Estimates for ideal, clean interfaces

cubic NbO(100)/tetragonal AgGaS2(101) junction
functional: ML-estimated r2SCAN+rVV10
remark: this method failed a lab check: work of separation
work of separation: 1.99 J/m²

cubic YH2(110)/tetragonal CaHCl(001) junction
functional: ML-estimated r2SCAN+rVV10
remark: this method failed a lab check: work of separation
work of separation: 0.47 J/m²